Surrogate-model predictions for known or invented materials (not first-principles results):

Crystal, Symmetry, Functional, VB1–VB2 splitting in the spin channel of the VBM [eV]
CuGeOS, No. 7, ML-r2SCAN+rVV10, 0.084
CoYCsSe3, No. 63, ML-r2SCAN+rVV10, 0.065
Cr2Ag2TeS3, I4/m, ML-r2SCAN, 0.088
AlHfVO6, P42/mmc, ML-r2SCAN, 0.115
CdCuGaP3O12, No. 161, ML-r2SCAN, 0.000
C4H5GdF2O7S, No. 14, ML-r2SCAN+rVV10, 0.000
Mn4O9, No. 12, ML-r2SCAN+U, 0.114
VZnCuO4, No. 74, ML-r2SCAN+rVV10, 0.004
CrZnSbF6, No. 15, ML-r2SCAN+U, 0.010
Cr2GdKO8, No. 164, ML-r2SCAN, 0.010
KGdN4H8, No. 15, ML-r2SCAN, 0.021
PuUK2O6, No. 225, ML-r2SCAN, 0.125
Ta4CuMgO12, No. 15, ML-r2SCAN+U, 0.024
Mn(C4H4N2)2(SeCN)2, C2/m, ML-r2SCAN+rVV10, 0.160
CrRb2P3O10, No. 14, ML-r2SCAN+U, 0.000
Mo2CrTi3As6O24, No. 146, ML-r2SCAN+U, 0.106